| formula | symmetry | case | method | remark | (-1/0) defect level above the top of the valence band [eV] |
|---|---|---|---|---|---|
| YScNb₂O₈ | P4/mbm | N dopant on an O site (N(O)) | ML-HSE06 | further charges may be stable | 1.64 |
| zinc metaphosphate (ZnP₂O₆) | C2/c | Li dopant on a Zn site (Li(Zn)) | ML-DD-RSH-CAM | further charges may be stable | 2.64 |
| Mg₃ZnO₄ | Pm3̄m | N dopant on an O site (N(O)) | ML-HSE06 | further charges may be stable | 1.29 |
| CoAs2 | P21/c | B on As's site | ML-r2SCAN with HSE06 band edges | further charges may be stable | 0.12 |
| Ba2ZnGe2O7 | P-421m | N on O's site | ML-DD-RSH-CAM | further charges may be stable | 3.90 |
| Ag2Al2SeS3 | C2 | Cd on Ag's site | ML-HSE06 | further charges may be stable | 2.81 |
| CsP₂Se₃ | Pnma | N dopant on a Se site (N(Se)) | ML-HSE06 | further charges may be stable | 0.82 |
| Ba₆SrZr(BO₃)₆ | R3̄ | K dopant on a Ba site (K(Ba)) | ML-HSE06 | further charges may be stable | 0.73 |